1. Ca3Al2Si3O12 [Ia-3d], Li on Ca's site: ML-HSE06 (remark: further charges may be stable) (0/-) thermodynamic transition level above the valence band edge 0.91 eV
2. Pt2CdGeSe2S2 [C2], Bi at the Ge position: ML-HSE06 (remark: further charges may be stable) (0/-) thermodynamic transition level above the valence band edge 0.89 eV
3. Ca3Ti2O7 [I4/mmm], Hf at the Ti position: ML-HSE06 (remark: further charges may be stable) (0/-) thermodynamic transition level above the valence band edge 3.94 eV
4. Ba2TiS4 [Pnma], H at an interstitial site: ML-DD-RSH-CAM (remark: further charges may be stable) (0/-) thermodynamic transition level above the valence band edge 2.57 eV
5. IrPSe [P213], Ir vacancy: ML-HSE06 (remark: further charges may be stable) (0/-) thermodynamic transition level above the valence band edge 1.26 eV
6. double perovskite Sr2ScSbO6 [P21/c], O vacancy: ML-r²SCAN with HSE06 band edges (remark: further charges may be stable) (0/-) thermodynamic transition level above the valence band edge 4.96 eV
7. BaLa2PtO5 [P4/mbm], Ag at the La position: ML-HSE06 (remark: further charges may be stable) (0/-) thermodynamic transition level above the valence band edge 0.41 eV
8. BaSi2S5 [I-42m], Ba on S's site: ML-r²SCAN+rVV10 with HSE06 band edges (remark: further charges may be stable) (0/-) thermodynamic transition level above the valence band edge 3.12 eV
9. Y2MgO4 [P-3m1], interstitial Y: ML-HSE06 (remark: further charges may be stable) (0/-) thermodynamic transition level above the valence band edge 5.42 eV
10. molybdenum(VI) oxide [Pnma], C at the O position: ML-DD-RSH-CAM (remark: further charges may be stable) (0/-) thermodynamic transition level above the valence band edge 3.54 eV
11. gallium nitride [F-43m], antisite N on the Ga sublattice: ML-r²SCAN with HSE06 band edges (remark: further charges may be stable) (0/-) thermodynamic transition level above the valence band edge 2.33 eV
12. SrGe2As2 [P63], Sr vacancy: ML-HSE06 (remark: further charges may be stable) (0/-) thermodynamic transition level above the valence band edge 0.02 eV